Formula, Symmetry, Functional, Remark, Result
tetragonal Hg2CdTbGe2, "P4mm, No. 99", ML-r2SCAN meta-GGA, -, bulk modulus 65 GPa
tetragonal CuAlS2(101) grown on cubic Yb(111), -, ML-r2SCAN+rVV10, this method failed a lab check, work of separation 2.1 J/m²
monoclinic Pd3BaAs2, "C2/m, No. 12", ML-r2SCAN meta-GGA, -, plasma frequency 2.9 eV
P42/mnm GeO2(101) on I4/mmm OsAl2(101), -, ML-r2SCAN+rVV10 with HSE06 band edges, -, valence offset (film less substrate) -3.3 eV